All values below are estimates from a machine-learned model of what the named method would give, not calculations or measurements. Some random noise has been added.

For H incorporated on the Ge sublattice adjacent to Li incorporated on the Si sublattice in zinc-blende Si0.5Ge0.5 (ordered alloy structure), the ML-HSE06 association energy (neutral defects, positive means attraction) is 1.9 eV.
As for the Pd_{Si}-Cl_{Si} associate in Si-I, the Eb (isolated defects minus complex) for neutral pair from neutral constituents with ML-HSE06 comes out at 2.14 eV.
With the ML-HSE06 functional, the pairing energy (positive = bound) for neutral pair from neutral constituents for Na on Si's site next to interstitial Al in zinc-blende SiGe (F-43m, an ordered alloy) works out to 4.3 eV.
The short answer is that the ML-HSE06 binding energy (positive if they attract) (between neutral defects) for the Nb–H complex (Nb_i–H_i) in diamond cubic Si is 1.19 eV.
According to ML-HSE06, the cluster binding energy (isolated neutral vacancy and dopants minus the neutral cluster) for a vacant site bordered by two S and two Ga in substitutional positions in elemental silicon-I equals 8.0 eV.
Modelling a dopant-vacancy complex of composition GeC3V in Si (elemental silicon) with ML-HSE06, one finds that the total binding energy (fully separated minus clustered, neutral charge states throughout) is 1.9 eV.
For the pairing energy (neutral pair from neutral constituents, energy cost of separating the pair) for the H(i)-Ni(i) complex in Si-I, the ML-HSE06 value is about 1.4 eV.
